Surrogate-model predictions

At the ML-r²SCAN+rVV10 level, rhombohedral RbHoS2(11-20) covered by rhombohedral RbLuS2(0001) shows a work of separation of 0.3 J/m².